The (212) surface of CoCdGa5 (P4/mmm) was studied in an ML model of the study of adsorption in HSE06+D4 (starting from r²SCAN's structures), where its OH adsorption energy (HSE06+D4) equals -0.35 eV.
Within ML-HSE06, Cs3NaU3S8 (R-3m) is found to have a predicted Eg of 2.26 eV.
Ta3W2Os intermetallic (Cmmm) was studied in ML-r2SCAN, where its shear modulus of elasticity equals 123 GPa.
Within ML-r2SCAN, the lanthanum scandium gallium oxide La2ScGaO6 (P2_1/c) is found to have a bulk modulus K of 175 GPa.
the junction between ZnCdSe (Zn fraction 0.4375) and InGaAs (In fraction 0.75), (001) orientation, at the in-plane lattice constant of GaSb was studied in ML-HSE06 + SOC (remark: this method failed a lab check), where its ΔEc (In0.75Ga0.25As relative to Zn0.4375Cd0.5625Se) equals -0.47 eV.
A P-on-Zn antisite (P_Zn) in lithium zinc phosphide Li4ZnP2 (Cc) (in the growth that favours it most) was studied in ML-r²SCAN with HSE06 band edges (remark: further charges may be stable), where its defect formation energy at mid-gap equals 2.08 eV.
Within ML-r²SCAN+rVV10, amorphous C94Y6 oxide (remark: a learned potential made the glass) is found to have a formation energy of -2.22 eV atom⁻¹.
the cobalt chromium vanadium oxide CoCrV4O12 (C2) was studied in ML-r²SCAN+U, where its shear modulus of elasticity equals 36.5 GPa.